Estimates for ideal, clean interfaces

cubic NbC(100) on top of hexagonal NiSb(10-10) was studied in ML-estimated r²SCAN+rVV10, where its work of separation equals 0.94 J/m².
hexagonal Ta5N6(10-10) on top of triclinic HfZrO4(001) [baddeleyite (001)] was studied in ML-estimated r²SCAN+rVV10 (remark: this method failed a lab check: work of separation), where its work of separation equals 2.93 J/m².
P4/nmm SrHBr(001) on Pnnm In4Se3(010) was studied in ML-estimated r²SCAN+rVV10, where its work of separation equals 0.22 J/m².
the Pb(001)/LaPO4(010) interface was studied in ML-estimated r²SCAN+rVV10 (remark: this method failed a lab check: a work of adhesion's change between two substrates), where its work of separation equals 0.33 J/m².
Within ML-estimated r²SCAN+rVV10, orthorhombic PbO(100) on top of hexagonal LiO(0001) is found to have a work of separation of 0.47 J/m².
the Rh(111)/Re-terminated ReB2(0001) interface was studied in ML-estimated r²SCAN+rVV10 (remark: this method has passed no lab check, and failed one on pairs that react), where its work of separation equals 5.39 J/m².
Within ML-estimated r²SCAN+rVV10, B2 SmRh(110) on top of cubic Lu2Ti2O7(110) (remark: this method failed a lab check: work of separation) is found to have a work of separation of 1.64 J/m².
Within ML-estimated r²SCAN+rVV10, body-centered cubic V(100) on top of body-centered cubic W(100) is found to have a work of separation of 5.82 J/m².
Within ML-estimated r²SCAN+rVV10, tetragonal Ta4N5(001) on top of body-centered cubic Ta(110) is found to have a work of separation of 3.37 J/m².
Within ML-estimated r²SCAN+rVV10, trigonal IrGe4(10-10) on top of tetragonal SrS2(100) (remark: this method failed a lab check: work of separation) is found to have a work of separation of 1.11 J/m².
rutile-type IrO2(100) on top of rhombohedral Bi(01-15) was studied in ML-estimated r²SCAN+rVV10, where its work of separation equals 1.48 J/m².
rhombohedral MgCN2(01-12) on top of 3R-CuCrO2(11-20) was studied in ML-estimated r²SCAN+rVV10, where its work of separation equals 1.04 J/m².
Within ML-estimated r²SCAN+rVV10, C2/m SrBi2O4(100) on P63/mmc AgAlO2(10-10) is found to have a work of separation of 0.39 J/m².
Within ML-estimated r²SCAN+rVV10, monoclinic TaAs2(20-1) on top of NaCl-type TbN(100) (remark: this method failed a lab check: work of separation) is found to have a work of separation of 1.25 J/m².
Na(110) on HfSi(210) (FeB structure) was studied in ML-estimated r²SCAN+rVV10 (remark: this method has passed no lab check, and failed one on pairs that react), where its work of separation equals 1.08 J/m².
Within ML-estimated r²SCAN+rVV10, L12 NbRh3(100) on top of tetragonal InGaP2(001) [zincblende (100)] (remark: this method failed a lab check: work of separation) is found to have a work of separation of 3.91 J/m².